Estimates from a network trained on simulations for materials that may not exist (not first-principles results)

Q: What does ML-r2SCAN+rVV10 give for CuBr₂ (C2/c)?
A: The vibrational free energy (1000 K) is -496 meV/atom.

Q: What does ML-r2SCAN+rVV10 give for Sr2NiBiTe (P1)?
A: The vibrational free energy (1000 K) is -522 meV/atom.

Task: estimate the ML-r2SCAN+rVV10 result for C₄H₅LiO₆ (P2₁).
Answer: vibrational free energy (1000 K) 5 meV/atom

Q: What does ML-DFT (r2SCAN) give for SnGe₇ (Fm3̄m)?
A: The vibrational free energy (1000 K) is -402 meV/atom.